Neural-network predictions for possibly hypothetical materials

ML-DFT-r2SCAN gives orthorhombic SrTi2O5 [Pbam] a Pugh ratio (K/G) of 2.0.
ML-DFT-r2SCAN predicts that hexagonal HPtGaS4 [P63] has an E(VB) − E(VB−1) of 0.01 eV.